Approximate values from a learned model for possibly hypothetical materials (not simulated directly):

amorphous La42Al37B14Si7 oxide; ML-r²SCAN+rVV10 (remark: a learned potential made the glass); density: 4.6 g/cm³
K2AuP in Cmcm, interstitial H, in the growth that favours it most; ML-r²SCAN+rVV10 with HSE06 band edges (remark: further charges may be stable); formation energy with Fermi level in mid gap: 1.1 eV
SrMn3H20Br6Cl4 in P1; ML-r²SCAN+rVV10; mean electron effective mass: 5 electron masses
Se<sub>0.49</sub>S<sub>0.51</sub> glass; ML-r²SCAN+rVV10 (remark: a learned potential made the glass); density: 3.2 g/cm³
P21/c SrNb2O6(010) on P4mm BaTiO3(100), fit 3; ML-r²SCAN+rVV10 (remark: this method failed a lab check); work of separation: 1.9 J/m²
Bi<sub>2</sub>Se<sub>2</sub>S in #71, temperature: 300; ML-r²SCAN+rVV10; mean lattice thermal conductivity with one isotope of each element at 300 K by the Boltzmann equation in r2SCAN: 1.8 W/(m K)
Li2CuSiO4 in Fddd, (001) surface; ML-r²SCAN+U; surface energy: 0.8 J/m²
Fd-3m TiW(110) [bcc (110)]/Imma Ca<sub>3</sub>GeO(121) Schottky contact; ML-r²SCAN+rVV10 with HSE06 band edges (remark: this method failed a lab check); electron barrier: 0.7 eV